Estimated by a model fitted to DFT

ML-HSE06 hybrid DFT gives the complex formed by a Ni interstitial defect and a substitutional Mg impurity at the Zr site in monoclinic zirconium dioxide a binding energy for neutral defects (energy cost of separating the pair) of 4.42 eV. ML-HSE06 hybrid DFT predicts that the complex formed by a substitutional Nb impurity at the Sn site and a substitutional Li impurity at the Sn site in rutile tin dioxide [P42/mnm] has a binding energy for Li_Sn[1−] + Nb_Sn[1+] ⇌ (Li_Sn–Nb_Sn)[0] (energy cost of separating the pair) of 1.21 eV.